# Approximate values from a learned model for possibly hypothetical materials

Q: What does ML-RPBE give for a (0001)-oriented surface of ZnBiRb2 [R3m, No. 160]?
A: The DFT (RPBE) adsorption energy for Cl* is -1.89 eV.